At the ML-r2SCAN+rVV10 level, 1L-ZrSe3/TiSe2 shows a unrelaxed work of separation of 0.28 J/m². According to ML-r2SCAN+rVV10, 1L-WSSe (S side down)/Ni(100) has a unrelaxed work of separation of 1.52 J/m². According to ML-r2SCAN+rVV10, 1L-phosphorene/PtTe2 has a unrelaxed work of separation of 0.33 J/m². At the ML-r2SCAN+rVV10 level, 1L-PdS2/Zn(10-10) shows a unrelaxed work of separation of 0.44 J/m². According to ML-r2SCAN+rVV10, 1L-ZrNCl/Pb(100) has a unrelaxed work of separation of 0.28 J/m². According to ML-r2SCAN+rVV10, 1L-ZrSe2/Zr(0001) has a unrelaxed work of separation of 2.46 J/m². According to ML-r2SCAN+rVV10, monolayer MoSi2N4 on HfTe2 has a unrelaxed work of separation of 0.27 J/m². According to ML-r2SCAN+rVV10, 1L-ZrSe2/Ag(110) has a unrelaxed work of separation of 0.89 J/m². At the ML-r2SCAN+rVV10 level, 1L-arsenene/VN(100) shows a unrelaxed work of separation of 0.66 J/m². According to ML-r2SCAN+rVV10, monolayer ZrS3 on Cd(0001) has a unrelaxed work of separation of 0.46 J/m². At the ML-r2SCAN+rVV10 level, 1L-GaTe/AuIn2(111) shows a unrelaxed work of separation of 0.33 J/m². According to ML-r2SCAN+rVV10, monolayer ZrS3 on Au(100) has a unrelaxed work of separation of 0.63 J/m². At the ML-r2SCAN+rVV10 level, 1L-BiOCl/CuZn(110) shows a unrelaxed work of separation of 0.29 J/m². According to ML-r2SCAN+rVV10, 1L-PdSe2/PdBi2 has a unrelaxed work of separation of 0.44 J/m². According to ML-r2SCAN+rVV10, 1L-WS2/TiS2 has a unrelaxed work of separation of 0.28 J/m². At the ML-r2SCAN+rVV10 level, 1L-WSSe (S side down)/Ru(10-11) shows a unrelaxed work of separation of 1.58 J/m².